Formula & Space group & Theory & Result \\
\hline
triclinic C2H6KO10P2V2 & P-1 & ML-HSE06 hybrid DFT & high-frequency dielectric constant ε_∞ 2.75 \\
Ca2ZnO3 & Cmc21 & ML-HSE06 hybrid DFT & high-frequency dielectric constant ε_∞ 3.17 \\
tetragonal SnIn2ZnP4 & I-4 & ML-r2SCAN meta-GGA & high-frequency dielectric constant ε_∞ (r2SCAN) 10.2 \\
cubic HfAl4CSe6 & F-43m & ML-r2SCAN meta-GGA & high-frequency dielectric constant ε_∞ (r2SCAN) 6.83 \\
trigonal Al13AsP10O3 & P3 & ML-r2SCAN meta-GGA & high-frequency dielectric constant ε_∞ (r2SCAN) 6.48 \\
monoclinic IrRhTi2As2 & Cm & ML-r2SCAN meta-GGA & high-frequency dielectric constant ε_∞ 17.3 \\
cubic BiAgC4N4 & P-43m & ML-r2SCAN meta-GGA & high-frequency dielectric constant ε_∞ 3.00 \\
Hf2(ThN2)N2 & P-3m1 & ML-r2SCAN meta-GGA & high-frequency dielectric constant ε_∞ (r2SCAN) 8.7 \\
trigonal Ga6Ca6Ge4S21 & P-3 & ML-HSE06 hybrid DFT & high-frequency dielectric constant ε_∞ 5.23 \\
K4GeSe4 & P-43n & ML-HSE06 hybrid DFT & high-frequency dielectric constant ε_∞ 3.63 \\
Ga3WN5 & R3m & ML-r2SCAN meta-GGA & high-frequency dielectric constant ε_∞ 6.90 \\
orthorhombic ordered ZnTe0.2Se0.8 & Aea2 & ML-r2SCAN meta-GGA & high-frequency dielectric constant ε_∞ (r2SCAN) 6.65 \\